crystal, method, remark, n-SBH [eV]
"P6₃/mmc Re (0001) on a C2/m Lu₂Si₂O₇ (110) substrate, fit 2", ML-r²SCAN+rVV10 with HSE06 band edges, this method failed a lab check, 2.15
Fddd TiSi₂ (010) on a Cmcm Ca₃VN₃ (010) substrate, ML-r²SCAN+rVV10 with HSE06 band edges, this method failed a lab check, 0.63
P6/mmm YSi₂ (101̄0) on a Fd3̄m Ca₂Nb₂O₇ (110) substrate, ML-r²SCAN+rVV10 with HSE06 band edges, this method failed a lab check, 0.44
P4₁2₁2 Ti₅Si₄ (001) on an I4₁22 CdAs₂ (110) substrate, ML-r²SCAN+rVV10 with HSE06 band edges, this method failed a lab check, 0.19